Output of a DFT surrogate for materials that may not exist:

Compound	Symmetry	System	Method	Remark	Result
rhombohedral Rb2TlNiF6 (rubidium thallium nickel fluoride)	R-3, rhombohedral	-	ML-hybrid DFT (HSE06)	-	estimated band gap 1.72 eV
amorphous Zr40Pt33Al4B23 alloy (at.%)	-	-	ML-DFT (r2SCAN)	a learned potential made the glass; the modulus is about 15% above a fully relaxed glass's	Young's modulus 127 GPa
Lu on ZnO(000-1)	-	-	ML-r2SCAN with HSE06 band edges	this method failed a lab check	Schottky barrier Φn -0.08 eV
ZnSnSb2	I-42d	Sb on Sn's site	ML-hybrid DFT (HSE06)	further charges may be stable	(+/0) donor level above the valence band 0.50 eV
monoclinic Ga2Ge2O7	P2_1/c, monoclinic	(001) face, from the bulk band edges	ML-hybrid DFT (HSE06)	-	ionisation energy 10.08 eV
tetragonal Hf-Ni-K compound HfNi6K	P4/mmm, tetragonal	-	ML-DFT (r2SCAN)	-	bulk elastic modulus 91 GPa
In(001) contact to rhombohedral BaTiO3(11-20)	-	-	ML-r2SCAN+rVV10 with HSE06 band edges	this method failed a lab check	Schottky barrier Φn 0.22 eV
rhombohedral Mg3Sr4O7 (magnesium strontium oxide)	R-3m, rhombohedral	-	ML-hybrid DFT (HSE06)	without LO-TO splitting	highest-frequency Γ mode without LO–TO splitting 621 1/cm
a-Al2O3–B2O3–ZrO2 (54.5 mol% Al2O3, 24.1 mol% B2O3, 21.4 mol% ZrO2)	-	-	ML-r2SCAN+rVV10	a learned potential made the glass	density ρ 3.24 g/cm^3
monoclinic NOF3	P2_1/c, monoclinic	-	ML-r2SCAN+rVV10	-	effective mass of a hole (m*h) 23.6 m₀
tetragonal Na3Li3Au2O4 (sodium lithium gold oxide)	P4/mbm, tetragonal	-	ML-DFT (r2SCAN)	-	estimated band gap 2.43 eV
Cu(110) deposited on MgH2(110), fit 3	-	-	ML-r2SCAN+rVV10	this method failed a lab check	ideal work of separation 1.35 J/m²
monoclinic RuMo3SeS3O4	P2/m, monoclinic	H interstitial defect (H_{i})	ML-DD-RSH-CAM	further charges may be stable	(0/-) acceptor level above the valence band 1.37 eV
orthorhombic LuIrN2 (lutetium iridium nitride)	Amm2, orthorhombic	neutral vacancy on the N sublattice (V_{N}), N-rich regime	ML-DFT (r2SCAN)	-	formation energy E_f 0.95 eV
orthorhombic Hf-Sn-Ga compound Hf3Sn2Ga6	Pmmn, orthorhombic	-	ML-DFT (r2SCAN)	-	bulk elastic modulus 104 GPa
monoclinic Ta2Ga9Co3Si8Ni9	C2/m, monoclinic	-	ML-DFT (r2SCAN)	-	rigidity modulus 86 GPa
a-HfO2–FeSb interface	-	-	ML-DFT (r2SCAN)	a learned potential made the glass; this method failed a lab check	effective gate work function φm,eff 4.65 eV
ScTi2Ga4	I4/mmm	Ga migration by the vacancy mechanism, path: the easiest	ML-r2SCAN on a learned potential's paths	-	migration energy 0.71 eV
TiC/Si(111), with interfacial Pd	-	-	ML-r2SCAN with HSE06 band edges	this method failed a lab check	Schottky barrier Φn 0.44 eV
trigonal SrCaAg2Sb2 (strontium calcium silver antimonide)	P-3m1, trigonal	(10-10) face	ML-r2SCAN+rVV10	-	surface energy σ 0.94 J/m²
Mn2TaSn2C2	R-3m	-	ML-DFT (r2SCAN)	-	bulk elastic modulus 109 GPa
monolayer HfSe2 contacted by Cu(111)	-	-	ML-r2SCAN+rVV10 with HSE06 band edges	this method failed a lab check	Schottky barrier Φn 0.17 eV
orthorhombic CaIn4FeO8 (calcium indium iron oxide)	P2_12_12_1, orthorhombic	-	ML-hybrid DFT (HSE06)	-	high-frequency dielectric constant 4.08
monolayer WSi2N4 contacted by TiSe2	-	-	ML-r2SCAN+rVV10	-	ideal work of separation (unrelaxed) 0.29 J/m²